barium telluride BaTe2 in I4/mcm, point defect Br_Te
functional: ML-r²SCAN+rVV10 with HSE06 band edges
remark: further charges may be stable
transition level above valence band (+1/0): 0.1 eV

calcium strontium oxide Ca5SrO6 in C2/m, point defect C_O
functional: ML-hybrid DFT (HSE06)
remark: further charges may be stable
transition level above valence band (+1/0): 2.2 eV

La2Ag2O2TeSe in P4mm, point defect F_Se
functional: ML-hybrid DFT (HSE06)
remark: further charges may be stable
transition level above valence band (+1/0): 0.9 eV

lithium molybdenum oxide Li4MoO5 in P-1, point defect W_Li
functional: ML-hybrid DFT (HSE06)
remark: further charges may be stable
transition level above valence band (+1/0): 3.6 eV

InSiTe3 in P-31m, point defect I_Te
functional: ML-DD-RSH-CAM
remark: further charges may be stable
transition level above valence band (+1/0): 1.1 eV

PtSiSb in Pbca, interstitial H
functional: ML-hybrid DFT (HSE06)
remark: further charges may be stable
transition level above valence band (+1/0): 0.3 eV

Sr3MgPtO6 in R-3c, C on O's site
functional: ML-r²SCAN with HSE06 band edges
remark: further charges may be stable
transition level above valence band (+1/0): 1.6 eV

ZnZrNb2O8 in P2, Nb on Zr's site
functional: ML-DD-RSH-CAM
remark: further charges may be stable
transition level above valence band (+1/0): 4.3 eV

PtSeS in P3m1, point defect Pt_Se
functional: ML-hybrid DFT (HSE06)
remark: further charges may be stable
transition level above valence band (+1/0): 0.1 eV

strontium arsenide Sr3As4 in Fdd2, point defect Ge_As
functional: ML-hybrid DFT (HSE06)
remark: further charges may be stable
transition level above valence band (+1/0): 0.2 eV

rubidium hydride RbH in Pbca, point defect V_H
functional: ML-DD-RSH-CAM
remark: further charges may be stable
transition level above valence band (+1/0): 3.9 eV

lithium barium rhenium nitride LiBa2ReN4 in P2_1/m, point defect La_Ba
functional: ML-r²SCAN with HSE06 band edges
remark: further charges may be stable
transition level above valence band (+1/0): 2.8 eV

Hf3GeO8 in P-43m, point defect Nb_Hf
functional: ML-r²SCAN with HSE06 band edges
remark: further charges may be stable
transition level above valence band (+1/0): 3.3 eV

double perovskite Sr2GdNbO6, point defect V_Sr
functional: ML-DD-RSH-CAM
remark: further charges may be stable
transition level above valence band (+1/0): 2.0 eV

ordered Mg0.5Cd0.5S in Cm, point defect S_Cd
functional: ML-hybrid DFT (HSE06)
remark: further charges may be stable
transition level above valence band (+1/0): 0.9 eV

Sr2Ca2O2TeS in P3m1, point defect Fe_Ca
functional: ML-hybrid DFT (HSE06)
remark: further charges may be stable
transition level above valence band (+1/0): 0.4 eV

InGa7AsN9 in P4/mbm, point defect Ga_i
functional: ML-hybrid DFT (HSE06)
remark: further charges may be stable
transition level above valence band (+1/0): 1.9 eV

SrGeTeO6 in P-6c2, O vacancy
functional: ML-DD-RSH-CAM
remark: further charges may be stable
transition level above valence band (+1/0): 3.8 eV

Ga2Mo3O12 in Pbcn, O vacancy
functional: ML-DD-RSH-CAM
remark: further charges may be stable
transition level above valence band (+1/0): 5.7 eV

Sr4As2O in I4/mmm, point defect La_Sr
functional: ML-r²SCAN+rVV10 with HSE06 band edges
remark: further charges may be stable
transition level above valence band (+1/0): 1.9 eV

ordered Mg0.25Cd0.1875Hg0.5625Se in P-4m2, point defect Se_i
functional: ML-hybrid DFT (HSE06)
remark: further charges may be stable
transition level above valence band (+1/0): 0.4 eV

SrAl4O7 in C2/c, Pr on Sr's site
functional: ML-DD-RSH-CAM
remark: further charges may be stable; 4f levels left out
transition level above valence band (+1/0): 6.8 eV

Cu2CdGeSe4 in I-42m, Hf on Cd's site
functional: ML-hybrid DFT (HSE06)
remark: further charges may be stable
transition level above valence band (+1/0): 0.8 eV

Ga2O3 in Pna21, Ni on Ga's site
functional: ML-hybrid DFT (HSE06)
remark: further charges may be stable
transition level above valence band (+1/0): 0.8 eV

calcium titanium cadmium oxide CaTi3Cd2O9 in Pnna, point defect F_O
functional: ML-hybrid DFT (HSE06)
remark: further charges may be stable
transition level above valence band (+1/0): 3.7 eV

PtO2N2 in R-3m, point defect H_i
functional: ML-hybrid DFT (HSE06)
remark: further charges may be stable
transition level above valence band (+1/0): 2.2 eV

ZnGa2GeAs4 in I-4, Ga on Ge's site
functional: ML-DD-RSH-CAM
remark: further charges may be stable
transition level above valence band (+1/0): 0.0 eV

ZnGeO3 in R-3, point defect Al_Zn
functional: ML-r²SCAN with HSE06 band edges
remark: further charges may be stable
transition level above valence band (+1/0): 4.5 eV

PrOBr in P4/nmm, point defect Se_Br
functional: ML-r²SCAN+rVV10 with HSE06 band edges
remark: further charges may be stable; 4f levels left out
transition level above valence band (+1/0): 1.2 eV

MoAs2Te2 in P3m1, Te on As's site
functional: ML-hybrid DFT (HSE06)
remark: further charges may be stable
transition level above valence band (+1/0): 0.9 eV

CaMg(CO3)2 in R-3, point defect La_Ca
functional: ML-r²SCAN with HSE06 band edges
remark: further charges may be stable
transition level above valence band (+1/0): 5.7 eV

bismuth ruthenium selenide BiRuSe in P2_1/c, point defect O_Se
functional: ML-hybrid DFT (HSE06)
remark: further charges may be stable
transition level above valence band (+1/0): 0.3 eV